# Machine-learning estimates

SrTa2O6(100) covered by monoclinic HfZrO4(001) [ferroelectric hafnia (100)] / ML-r²SCAN+rVV10 (remark: this method failed a lab check) / W_sep: 2.22 J/m^2
glassy Si0.6Ti0.22Ta0.18O1.65N0.29 / ML-r²SCAN (remark: a learned potential made the glass) / per-atom formation energy: -2.62 eV per atom
glassy Si20Te42Se38 (at.%) / an ML model of a learned potential / mass per unit volume: 4.20 g/cm³
Ca0.5Pb0.5TiO3/AgTaO3 on LSAT(001) / an ML model of a dielectric-dependent hybrid with spin–orbit coupling (remark: this method failed a lab check) / conduction band offset of the second layer with respect to the first layer: 0.13 eV
TiSn3O8 in Immm, chromium dopant on a titanium site / ML-DD-RSH-CAM (remark: further charges may be stable) / (0/+) donor level above the valence band: 0.70 eV
Sc2IrCd8 in P4/mmm / ML-r²SCAN / B_0: 76 GPa
3C-SiC(110) contacted by YRh5 / ML-r²SCAN / interface energy: 0.59 J/m^2
(102) ScTaAlGa surface in P4/mmm / ML-r²SCAN / work function Φ: 3.96 eV